Surrogate-model predictions

Task: estimate the ML-predicted r2SCAN+rVV10 result for GaBO₃(101̄1) on top of SrF₂(110).
Answer: work per unit area to separate the interface into two free surfaces 0.64 J/m^2

Q: What does ML-predicted r2SCAN+rVV10 give for P63/mmc Cd(10-10) on I4/mcm Hf2Ge(112)?
A: The work per unit area to separate the interface into two free surfaces is 2.42 J/m^2.

Q: What does ML-predicted r2SCAN+rVV10 give for P4/mmm TaRu(101) on Fm-3m ThGe(100)?
A: The work per unit area to separate the interface into two free surfaces is 3.13 J/m^2.

Q: What does ML-predicted r2SCAN+rVV10 give for ScGe(111) on top of Ru(101̄0)?
A: The work per unit area to separate the interface into two free surfaces is 3.8 J/m^2.

Task: estimate the ML-predicted r2SCAN+rVV10 result for Fm-3m Al(100) on P63/mmc Ti(10-10).
Answer: work per unit area to separate the interface into two free surfaces 3.64 J/m^2

Task: estimate the ML-predicted r2SCAN+rVV10 result for TiSi₂(021) [Cmcm] on top of RbLuO₂(101̄4) (remark: this method failed a lab check: work of separation).
Answer: work per unit area to separate the interface into two free surfaces 1.1 J/m^2

Q: What does ML-predicted r2SCAN+rVV10 give for Cr₃C₂(100) on top of Rb₂Se(110) (remark: this method failed a lab check: work of separation)?
A: The work per unit area to separate the interface into two free surfaces is 1.28 J/m^2.

Task: estimate the ML-predicted r2SCAN+rVV10 result for cubic TaN(100) on top of Ti₃InN(100).
Answer: work per unit area to separate the interface into two free surfaces 3.29 J/m^2

Q: What does ML-predicted r2SCAN+rVV10 give for K(110) deposited on MoB(110) (remark: this method has passed no lab check, and failed one on pairs that react)?
A: The reversible work per unit area to separate the interface into two free surfaces is 1.24 J/m^2.

Q: What does ML-predicted r2SCAN+rVV10 give for Zn(0001) on top of BP(110) (remark: this method failed a lab check: work of separation)?
A: The work per unit area to separate the interface into two free surfaces is 1.28 J/m^2.

Q: What does ML-predicted r2SCAN+rVV10 give for VIr₃(111) on top of NbPd₃(112)?
A: The work per unit area to separate the interface into two free surfaces is 5.22 J/m^2.

Q: What does ML-predicted r2SCAN+rVV10 give for Fm-3m LuS(100) on Pnma PtGe(001)?
A: The work per unit area to separate the interface into two free surfaces is 1.96 J/m^2.

Task: estimate the ML-predicted r2SCAN+rVV10 result for IrO₂(101) on top of LaRh₂(111).
Answer: work per unit area to separate the interface into two free surfaces 3.4 J/m^2

Task: estimate the ML-predicted r2SCAN+rVV10 result for GdNbO₄(110) on top of Ca₂ZnN₂(110).
Answer: work per unit area to separate the interface into two free surfaces 1.37 J/m^2

Q: What does ML-predicted r2SCAN+rVV10 give for Co₂MnGe(111) on top of RuO₂(101)?
A: The work per unit area to separate the interface into two free surfaces is 3.24 J/m^2.

Task: estimate the ML-predicted r2SCAN+rVV10 result for HfGe₂(001) on top of NaI(100) (remark: this method failed a lab check: work of separation).
Answer: work per unit area to separate the interface into two free surfaces 0.37 J/m^2